# Estimates from a network trained on simulations for materials that may not exist (not simulated directly)

- tetragonal LiAlGeS3 (I-4c2): ML-r2SCAN mean linear thermal expansion at 300 K 11.7 ppm/K
- orthorhombic BaSnBi11Sb3As6(102) surface (Pmm2): ML-r2SCAN+rVV10 work function 4.12 eV
- monoclinic Ca7Mg6Cd7F40(100) surface (P2/m): ML-r2SCAN surface energy 0.67 J/m2
- amorphous 41.8La2O3-58.2TeO2 (mol%): ML-r2SCAN with HSE06's shift (remark: a learned potential made the glass; this method failed a lab check) predicted Tauc gap 3.81 eV
- crystalline Ta gate on a-HfSiO4: ML-r2SCAN (remark: a learned potential made the glass) unrelaxed work of separation 2.56 J/m²
- rhombohedral Fe4B2C (R-3c), neutral vacant Fe site, Fe-rich conditions: ML-r2SCAN formation energy 1.72 eV
- Ti3Si gate on a-Al2O3, with 7 interfacial O atoms per nm²: ML-r2SCAN (remark: a learned potential made the glass; this method failed a lab check) effective work function 3.90 eV
- tetragonal strontium copper tellurate (I4/mmm): ML-r2SCAN (remark: without LO-TO splitting) highest zone-center phonon frequency 742 cm-1